formula  symmetry  case  functional  remark  result
In0.625Ga0.375As0.0625P0.9375/In0.6875Al0.3125As interface on a (001) InP substrate  -  -  ML-HSE06+SOC  this method failed a lab check  electron barrier from the first layer into the second -0.1 eV
Mg2FeO3F (100)  P4/nmm, #129  from the bulk band edges  ML-r2SCAN+U  -  ionization energy 5.3 eV